# Properties predicted by machine learning for real and hypothetical materials (not first-principles results)

ML-DFT (r2SCAN) run on triclinic GaO15PW2ZnZr4 (#1) finished: static dielectric constant ε_0 = 24.1
ML-DFT (r2SCAN) run on rhombohedral B6Ba2PbS12 (#167) finished: static dielectric constant ε_0 = 11.0
ML-r2SCAN and r2SCAN+rVV10 run on monoclinic BeHg2K2NiSb2Si2 (#15) finished: static dielectric constant ε_0 = 18.5
ML-r2SCANh run on orthorhombic Mg2N3Nb (#67) finished: static dielectric constant ε_0 = 12.8
ML-r2SCAN and r2SCAN+rVV10 run on NH4CH2O2N (Ibam) finished: static dielectric constant ε_0 = 4.55
ML-r2SCAN0 run on Tl10Si6Ge4O35 (P41212) finished: static dielectric constant ε_0 = 12.8
ML-r2SCAN and r2SCAN+rVV10 run on tetragonal CsF7K2Si (#127) finished: static dielectric constant ε_0 = 6.40
ML-DFT (r2SCAN) run on orthorhombic C8H6ClNO2 (#19) finished: static dielectric constant ε_0 = 4.07
ML-DFT (r2SCAN) run on rhombohedral ClOTm (#166) finished: static dielectric constant ε_0 = 8.4
ML-r2SCAN and HSE06 run on hexagonal AlMnS7Sc3 (#173) finished: static dielectric constant ε_0 = 16.4
ML-DFT (r2SCAN) run on orthorhombic AgBa4K3O12 (#62) finished: static dielectric constant ε_0 = 12.9
ML-DFT (r2SCAN) run on orthorhombic La4N5P15Si12 (#58) finished: static dielectric constant ε_0 = 14.6